At the ML-r2SCAN+rVV10 with HSE06 band edges level, I4mm BaSrTi2O6(100) [perovskite (110)] on F-43m AlSb(100) shows a valence band offset (BaSrTi2O6 relative to AlSb) of -3.09 eV.

According to ML-r2SCAN+rVV10 with HSE06 band edges, R3m GeTe(11-20) deposited on I41/amd HfSiO4(110) has a valence band offset (GeTe relative to HfSiO4) of 4.90 eV.

At the ML-r2SCAN+rVV10 with HSE06 band edges level, Cmcm Sr3Sn2O7(100) deposited on Fm-3m TmN(100) (remark: 4f levels left out) shows a valence band offset (Sr3Sn2O7 relative to TmN) of -2.87 eV.

According to ML-r2SCAN+rVV10 with HSE06 band edges, P42/nmc HgI2(001) on Fm-3m Na2S(110) has a valence band offset (HgI2 relative to Na2S) of -0.48 eV.

At the ML-r2SCAN+rVV10 with HSE06 band edges level, R-3c LaAlO3(01-12) deposited on I4mm BaSrTi2O6(110) [perovskite (100)] shows a valence band offset (LaAlO3 relative to BaSrTi2O6) of 0.50 eV.

According to ML-r2SCAN+rVV10 with HSE06 band edges, F-43m ZnTe(110) deposited on R-3m LaCuO2(01-12) has a valence band offset (ZnTe relative to LaCuO2) of 1.06 eV.

According to ML-r2SCAN+rVV10 with HSE06 band edges, I4/mmm La2O2Te(102) deposited on P-4m2 AlInAs2(112) [zincblende (110)] has a valence band offset (La2O2Te relative to AlInAs2) of 0.18 eV.

At the ML-r2SCAN+rVV10 with HSE06 band edges level, Fm-3m Mg2Ge(110) deposited on Fm-3m GeTe(100), fit 2 shows a valence band offset (Mg2Ge relative to GeTe) of -0.14 eV.

According to ML-r2SCAN+rVV10 with HSE06 band edges, Pnma TlAgTe(100) deposited on P-4m2 Ga2AsP(100) [zincblende (110)] has a valence band offset (TlAgTe relative to Ga2AsP) of 0.18 eV.

At the ML-r2SCAN+rVV10 with HSE06 band edges level, R3m BaTiO3(11-20) deposited on Pnma SnSe(100) shows a valence band offset (BaTiO3 relative to SnSe) of -2.90 eV.

At the ML-r2SCAN+rVV10 with HSE06 band edges level, F-43m BeTe(110) deposited on Pmc21 AlGaN2(100) [wurtzite (11-20)], fit 3 shows a valence band offset (BeTe relative to AlGaN2) of 1.86 eV.

According to ML-r2SCAN+rVV10 with HSE06 band edges, R-3m RbLuO2(0001) on F-43m GaAs(111)A, fit 3 has a valence band offset (RbLuO2 relative to GaAs) of 0.34 eV.

At the ML-r2SCAN+rVV10 with HSE06 band edges level, P-3m1 MgI2(0001) on Cmcm SnSe(010), fit 2 shows a valence band offset (MgI2 relative to SnSe) of -2.52 eV.

At the ML-r2SCAN+rVV10 with HSE06 band edges level, P2/c InNbO4(110) on I-42d CuBS2(101), fit 2 shows a valence band offset (InNbO4 relative to CuBS2) of -2.84 eV.

According to ML-r2SCAN+rVV10 with HSE06 band edges, I-42d MgSiAs2(110) deposited on P63/mmc BN(0001) has a valence band offset (MgSiAs2 relative to BN) of 1.47 eV.

According to ML-r2SCAN+rVV10 with HSE06 band edges, Fm-3m RbBr(100) deposited on Fm-3m CaSe(100) has a valence band offset (RbBr relative to CaSe) of -2.26 eV.

According to ML-r2SCAN+rVV10 with HSE06 band edges, Pnma SrHfO3(010) deposited on Pm-3m BaSnO3(100) has a valence band offset (SrHfO3 relative to BaSnO3) of 0.01 eV.

At the ML-r2SCAN+rVV10 with HSE06 band edges level, P21/m HfSe3(001) on P-3m1 MgAl2C2(0001) shows a valence band offset (HfSe3 relative to MgAl2C2) of -0.40 eV.

At the ML-r2SCAN+rVV10 with HSE06 band edges level, Pnma Sb2S3(100) on P4/nmm PrOCl(001) (remark: 4f levels left out) shows a valence band offset (Sb2S3 relative to PrOCl) of 1.92 eV.

According to ML-r2SCAN+rVV10 with HSE06 band edges, F-43m SiC(110) deposited on Cmc21 Ag2GeS3(110) has a valence band offset (SiC relative to Ag2GeS3) of -0.61 eV.

At the ML-r2SCAN+rVV10 with HSE06 band edges level, Pnma Sb2S3(100) deposited on P-3m1 La2O3(0001) shows a valence band offset (Sb2S3 relative to La2O3) of 1.11 eV.

According to ML-r2SCAN+rVV10 with HSE06 band edges, P4/nmm LaCuOS(001) on Pnma LaInO3(110) has a valence band offset (LaCuOS relative to LaInO3) of 2.18 eV.

At the ML-r2SCAN+rVV10 with HSE06 band edges level, Cmcm Ta3N5(001) deposited on Pnnm FeAs2(010) shows a valence band offset (Ta3N5 relative to FeAs2) of -0.73 eV.

According to ML-r2SCAN+rVV10 with HSE06 band edges, P42/mnm SnO2(101) deposited on R-3m RbTmO2(10-14), fit 2 (remark: 4f levels left out) has a valence band offset (SnO2 relative to RbTmO2) of -0.99 eV.